Estimates for ideal, clean interfaces

According to ML-r²SCAN+rVV10, B2 TiRe(110) on top of cubic Yb(100) has a work of separation of 2.62 J/m².
At the ML-r²SCAN+rVV10 level, rhombohedral Bi(0001) on top of cubic Ti₂C(111) shows a work of separation of 2.15 J/m².
According to ML-r²SCAN+rVV10, the ReO₃(110)–Cu₃Au(111) interface (remark: this method has passed no lab check, and failed one on pairs that react) has a work of separation of 0.84 J/m².
At the ML-r²SCAN+rVV10 level, cubic CoSi(100) on top of bcc Cr(111) shows a work of separation of 3.7 J/m².
According to ML-r²SCAN+rVV10, trigonal SnS₂(0001) on top of hexagonal GaN(0001)B has a work of separation of 0.64 J/m².
According to ML-r²SCAN+rVV10, P63/mmc ZrNi3(0001) on P-3m1 ZrTe2(0001) has a work of separation of 1.49 J/m².
At the ML-r²SCAN+rVV10 level, trigonal CaMg₂N₂(0001) on top of cubic CdTe(110) shows a work of separation of 0.54 J/m².
At the ML-r²SCAN+rVV10 level, Heusler Co₂MnGe(110) on top of cubic ZnAl₂O₄(110) (remark: this method failed a lab check: work of separation) shows a work of separation of 1.73 J/m².
According to ML-r²SCAN+rVV10, tetragonal BaSe₃(001) on top of cubic Cs₂PtCl₆(100) has a work of separation of 0.18 J/m².
According to ML-r²SCAN+rVV10, hexagonal Be(0001) on top of hcp Lu(10-11) has a work of separation of 3.18 J/m².
At the ML-r²SCAN+rVV10 level, cubic Ta₃Al₂C(100) on top of fcc Ni(100) shows a work of separation of 4.76 J/m².
According to ML-r²SCAN+rVV10, the MoB(110)–Na(110) interface (remark: this method has passed no lab check, and failed one on pairs that react) has a work of separation of 1.53 J/m².
According to ML-r²SCAN+rVV10, the polar orthorhombic hafnia-structured ZrO₂(100)–Sr(111) interface (remark: this method failed a lab check: a work of adhesion's change between two substrates) has a work of separation of 1.47 J/m².
According to ML-r²SCAN+rVV10, the Ta₂B(101)–Pd(001) interface (remark: this method has passed no lab check, and failed one on pairs that react) has a work of separation of 4.95 J/m².
At the ML-r²SCAN+rVV10 level, hexagonal Zn(0001) on top of palmierite-type Ba₃P₂O₈(0001) (remark: this method failed a lab check: work of separation) shows a work of separation of 0.34 J/m².
At the ML-r²SCAN+rVV10 level, tetragonal MnIr(101) on top of L12 NbIr₃(100) shows a work of separation of 5.21 J/m².